ML estimates for known or invented materials (not simulated directly)

compound	space group	case	theory	remark	result
tetragonal BaSrMnO4	I4mm	-	ML-r2SCAN+U	without LO-TO splitting	maximum zone-center phonon frequency (no LO-TO splitting) 517 cm⁻¹
orthorhombic Lu3Si4	Cmcm	Lu and Si on each other's sites, charge: 0	ML-r²SCAN	-	formation energy of a pair of neighbouring anti-site defects 3.54 eV